amorphous scandium lanthanum tantalum aluminum oxide (La/(Sc+La+Ta+Al) = 0.25, Ta/(Sc+La+Ta+Al) = 0.23, Al/(Sc+La+Ta+Al) = 0.09) by ML-r²SCAN+rVV10 (remark: a learned potential made the glass) -> volumetric mass density 5.78 g/cc